# Values estimated by a neural network (not simulated directly)

SiO2/HfO2 (amorphous, oxide dipole layer with C/Rb = 50/50) by ML-r²SCAN (remark: a learned potential made the glass; this method failed a lab check; the HfO2 is largely crystalline) → threshold shift -1.460 V
amorphous SiO2/HfO2 with an oxide layer of 75% Sr and 25% In by ML-r²SCAN (remark: a learned potential made the glass; this method failed a lab check; the HfO2 is largely crystalline) → threshold shift -0.985 V
SiO2/HfO2 (amorphous, oxide dipole layer with Ce/In = 75/25) by ML-r²SCAN (remark: a learned potential made the glass; this method failed a lab check; the HfO2 is largely crystalline) → threshold shift -0.422 V
SiO2/HfO2 (amorphous, oxide dipole layer with Po/Sc = 50/50) by ML-r²SCAN (remark: a learned potential made the glass; this method failed a lab check; the HfO2 is largely crystalline) → threshold shift -0.685 V
SiO2/HfO2 (amorphous, oxide dipole layer with Tl/Cs = 75/25) by ML-r²SCAN (remark: a learned potential made the glass; this method failed a lab check; the HfO2 is largely crystalline) → threshold shift -1.462 V
amorphous SiO2/HfO2 gate stack with PmO_x dipole layer by ML-r²SCAN (remark: a learned potential made the glass; this method failed a lab check; the HfO2 is largely crystalline) → threshold shift -0.546 V
SiO2/HfO2 (amorphous, oxide dipole layer with Al/Ra = 75/25) by ML-r²SCAN (remark: a learned potential made the glass; this method failed a lab check; the HfO2 is largely crystalline) → threshold shift -0.332 V
amorphous SiO2/HfO2 with an oxide layer of 75% P and 25% Ti by ML-r²SCAN (remark: a learned potential made the glass; this method failed a lab check; the HfO2 is largely crystalline) → threshold shift -0.424 V